# Neural-network predictions for known or invented materials (not calculations)

At the ML-r2SCAN+rVV10 level, a Zn(0001) contact to 1L-MoSe₂ shows a rigid work of separation of 0.46 J/m2.

According to ML-r²SCAN, La3ScCo4 (P4/mmm) has an unscreened plasma frequency of 3.10 eV.